These notes report only estimates from a machine-learned model of what the named methods would give, not calculations or measurements. Some random noise has been added.

For the interfacial work of separation for a film of TiN(001) on BaO-terminated BaTiO3(001) with 5.0e14 atoms/cm² of Mn at the interface (remark: this method failed a lab check: a work of adhesion's change between two substrates), the surrogate r²SCAN+rVV10 value is 1.29 J/m².
Within the surrogate r²SCAN+rVV10 approximation, the interfacial work of separation for Pb(001)/RuSi(110) with an amount of S equivalent to 1/2 ML between film and substrate (remark: this method has passed no lab check, and failed one on pairs that react) takes the value 0.8 J/m².
Our surrogate r2SCAN estimate of the segregation energy per atom (most stable interface position minus a position inside the semiconductor) for Sb on a host lattice site at an interface site in the La4Rh3/Si(111) stack (remark: an idealized interface) is -1.2 eV.
The value we adopt for the surrogate r2SCAN interfacial work of separation of Al(001) on Mo2C(110) with 2.5e14 Si atoms per square centimetre trapped beneath the film (remark: not checked against measurements) is 2.7 J/m².
Method: surrogate r2SCAN; property: dopant segregation energy; structure: the Pt3In/Si(110) heterointerface hosting an interstitial Cu atom (remark: an idealized interface); value: -1.2 eV.
If surrogate r2SCAN is used for an extra H atom between lattice sites at the boundary between Si(111) and a film of Fe3Si (D03) (remark: an idealized interface), the resulting interface segregation energy (lowest-energy interface site minus semiconductor bulk site) is -1.43 eV.
The Eb for neutral defects (positive = bound) obtained with surrogate HSE06 for Na on Zn's site next to interstitial Pd in zinc-blende ZnS (F-43m) is about 2.8 eV.
Here the E_b (neutral defects, energy cost of separating the pair) for the complex formed by a magnesium substitutional on cerium and an oxygen-site vacancy in ceria (CeO₂) is given by surrogate HSE06 as 3.0 eV.
The surrogate r2SCAN result for the energy of segregation (dopant at the optimal interface site minus dopant in the semiconductor) of interstitial Ni at the interface between Mo3Ge and Si(110) (remark: an idealized interface) is -1.5 eV.
[surrogate HSE06] The binding energy of the complex for neutral defects (positive means attraction) for C on O's site next to interstitial Pt in α-quartz SiO2 (P3221) is 5.87 eV.
Surrogate r2SCAN work of separation (relaxed, with the impurity staying on whichever surface gives the lower energy) for the Co(0001)/WO3(001) junction incorporating B impurities at 6.5e14 cm⁻² (remark: not checked against measurements): 1.10 J/m².
With the surrogate r²SCAN+rVV10 functional, the relaxed separation work (lower of the values for leaving the impurity on the film or on the substrate) for Ru(0001) on YVO4(100) with 7.9 atoms of C per square nanometre where the two meet (remark: this method failed a lab check: a work of adhesion's change between two substrates) works out to about 0.8 J/m².
The surrogate r²SCAN+rVV10 result for the relaxed separation work of an interface holding Mn at a coverage of 0.67 ML between Fe(110) and baddeleyite-structured ZrO2(001) (remark: this method failed a lab check: a work of adhesion's change between two substrates) is about 2.51 J/m².
Surrogate HSE06 puts the pair binding energy for neutral defects (positive if bound) for the Ti interstitial paired with the Fe interstitial in rutile SnO2 (No. 136) at -0.4 eV.
For an overlayer of CuPd(110) on rutile-structured GeO2(110) with a sheet density of 3.7e14 Ti atoms per cm² at the buried interface (remark: this method failed a lab check: a work of adhesion's change between two substrates), the surrogate r²SCAN+rVV10 relaxed separation energy per unit area is about 2.4 J/m².
Density functional theory with surrogate HSE06 puts the total cluster binding energy for a monovacancy with one Bi and one Zn substituted in its first shell in diamond-cubic germanium (remark: all defects neutral) at 2.8 eV.
If surrogate r²SCAN+rVV10 is used for Ti-terminated Ti5Si3(0001) coated with TiAl(101), with N at a dose of 3.1e14 cm^-2 at the boundary (remark: this method has passed no lab check, and failed one on pairs that react), the resulting relaxed work of separation (cost per unit area of detaching the film, with the impurity on the more favourable face) is 3.07 J/m².
